A fitted model's guesses for materials that may not exist (not first-principles results)

With ML-DFT-r2SCAN, we obtain for Bi$_4$Si$_2$PO$_8$Cl (Cc, no. 9) a predicted band gap with spin-orbit coupling of 2.33 eV. With ML-DFT-r2SCAN, we obtain for Li$_3$PaTe$_4$ (I4/mmm, no. 139) a predicted band gap with spin-orbit coupling of 0.58 eV. Calculations on Au$_{31}$Cu(SO$_4$)$_8$Ti$_8$ (R3, no. 146) with ML-DFT-r2SCAN yield a predicted band gap with spin-orbit coupling of 0.46 eV. With ML-DFT-r2SCAN, we obtain for Pd$_2$Ir$_6$Au (C2/m, no. 12) a predicted band gap with spin-orbit coupling of 0.00 eV. Calculations on RbZnIrBr6 (P312) with ML-r²SCAN+rVV10 yield a predicted band gap with spin-orbit coupling of 2.15 eV. Calculations on Ra$_{15}$LaSb$_6$O$_5$ (I4/mmm, no. 139) with ML-DFT-HSE06 yield a predicted band gap with spin-orbit coupling of 0.00 eV. Calculations on PtCr$_2$Ge$_6$ (Pmmm, no. 47) with ML-r²SCAN+rVV10 yield a predicted band gap with spin-orbit coupling of 0.00 eV. Calculations on Rb$_2$K$_3$ClO$_6$ (C2/m, no. 12) with ML-DFT-r2SCAN yield a predicted band gap with spin-orbit coupling of 1.99 eV.